Approximate values from a learned model for real and hypothetical materials

Calculations on Ru2B3 on ZnO(000-1) with ML-r2SCAN with HSE06 band edges (remark: this method failed a lab check) yield an n-type SBH of 0.04 eV.
Calculations on Li4Ca3Zn9P10 (space group Cmcm) with ML-r2SCAN and r2SCAN+rVV10 yield an ε_s of 19.1.